Learned estimates of DFT results for materials that may not exist.

Formula & Symmetry & Functional & ω_p [eV] \\
\hline
Sc13Fe2Ge2Te12 & P-4m2 & ML-r²SCAN & 1.6 \\
Cu₄Pd₂Ga₃ & C2/m & ML-r²SCAN & 6.7 \\
Hf₃Rh₄Mg & R3̄m & ML-r²SCAN & 4.6 \\
Sc₁₅Al₃Cu₁₀Ag₂ & Cmmm & ML-r²SCAN & 3.4 \\
SrCa₆Mg₅ & Cmmm & ML-r²SCAN & 4.0 \\
BaCaAg₂BiAs & P3̄m1 & ML-r2SCAN+rVV10 & 0.7 \\
BaPd₄CuP₂ & P4/mmm & ML-r²SCAN & 4.3 \\
Y₂Ni₃P₄ & P4̄m2 & ML-r²SCAN & 3.7 \\
Hf₂ZrCo₂Pd₂As₄ & Pm & ML-r²SCAN & 1.4 \\
AlZn2Ag2Rh3 & Amm2 & ML-r²SCAN & 4.7 \\
Bi₃BaO & P6̄m2 & ML-r²SCAN & 4.1 \\
Mg₂PdAl₂ & I4₁/amd & ML-r²SCAN & 5.2 \\
Pt₂AlSe₃ & P3̄m1 & ML-r2SCAN+rVV10 & 2.8 \\
Ta₇Sb₂O & I4/mmm & ML-r²SCAN & 3.6 \\
Sn₄Ge₂S₃ & Cmc2₁ & ML-r²SCAN & 1.6 \\
Nb4Mo2C5 & C2/m & ML-r²SCAN & 3.7 \\
PtAl₅ & Cmmm & ML-r²SCAN & 6.7 \\
Sc₂Ti₆Nb₃Ni₄Pd₅ & P4/mmm & ML-r²SCAN & 3.5 \\
La₄Hf₂Zn₆Os₂Pt₉ & P1̄ & ML-r²SCAN & 2.4 \\
Y₆CuAl₂ & P4₂/mnm & ML-r²SCAN & 1.7 \\
Y₃Ni₆Ge₂Te₁₂Rh₄ & P6̄m2 & ML-r²SCAN & 2.3 \\
HfCo₅P₂ & Immm & ML-r²SCAN & 2.5 \\
FePt₂Cu & I4/mmm & ML-r²SCAN & 6.0 \\
YPd₁₄In & P4/mmm & ML-r²SCAN & 3.8 \\